Surrogate-model predictions

Compound	Space group	System	Functional	Result
bixbyite Y2O3	-	phosphorus in place of one oxygen atom next to substitutional strontium on the yttrium sublattice	estimated HSE06	complex binding energy, P_O(-1) + Sr_Y(-1) → P_O–Sr_Y(-2) -0.23 eV
zinc-blende AlAs	F-43m	interstitial H next to interstitial K	surrogate HSE06	binding energy (positive if they attract) (H_i(-1) + K_i(+1) → H_i–K_i(0)) 0.73 eV
o-HfO2	Pca21	Lu in place of one Hf atom paired with the O vacancy	estimated HSE06	pair binding energy for a Fermi level at the host's own trapped hole's level 0.36 eV
wurtzite AlN	-	Ca_Al-Na_i complex	ML-estimated HSE06	energy lowering upon pairing, Ca_Al(-1) + Na_i(+1) → Ca_Al–Na_i(0) 0.79 eV
4H-SiC	-	Cl at a site normally held by Si paired with substitutional O on the C site at nearest-neighbour distance	ML-HSE06	complex binding energy, Cl_Si(0) + O_C(0) → Cl_Si–O_C(0) 3.61 eV
zinc-blende GaSb	F-43m	interstitial Co and one Be atom in an interstitial position side by side	surrogate HSE06	binding energy for E_F pinned at the conduction band's bottom 0.39 eV
h-BN	P63/mmc	Ba on B's site next to Hf on B's site	ML-predicted HSE06	defect-pair binding energy for Ba_B(0) + Hf_B(+1) → Ba_B–Hf_B(+1) 1.25 eV
zinc-blende GaP	-	Zn-on-Ga substitution next to Ta occupying one Ga site	ML-HSE06	energy gain upon Ta_Ga(+2) + Zn_Ga(-1) → Ta_Ga–Zn_Ga(+1) 0.69 eV
α-Al2O3	-	complex of Hf in place of one Al atom and interstitial Li	surrogate HSE06	binding energy at E_F = the valence band's top -0.34 eV
m-ZrO2	-	O_i interstitial beside substitutional Ga on the Zr sublattice	surrogate HSE06	defect-pair binding energy for Ga_Zr(-1) + O_i(-2) → Ga_Zr–O_i(-3) 0.01 eV
zircon-type ZrSiO4	-	Zn on Si's site next to interstitial Fe	ML-estimated HSE06	binding energy, neutral complex from neutral partners 6.24 eV
bixbyite In2O3	-	vacancy on the oxygen site paired with a sodium atom at an interstitial site	ML-predicted HSE06	binding energy evaluated at the host's own trapped hole's level -0.65 eV
orthorhombic Si2N2O	-	As substituting for O with O at a site normally held by N as its nearest neighbour	surrogate HSE06	binding energy in the neutral charge state 3.35 eV
2H-MoS2	P63/mmc	La-on-Mo substitution paired with Hf at a site normally held by Mo at nearest-neighbour distance	estimated HSE06	reaction energy gain for Hf_Mo(0) + La_Mo(0) → Hf_Mo–La_Mo(0) 0.81 eV
diamond	-	interstitial Li with the Be-on-C substitution as its nearest neighbour	surrogate HSE06	binding energy (positive if they attract) (between neutral defects) 6.39 eV
beta-Si3N4	-	Y-on-Si substitution in the first coordination shell of a single B atom replacing Si	estimated HSE06	Fermi-level-dependent binding energy at the conduction band's bottom -0.23 eV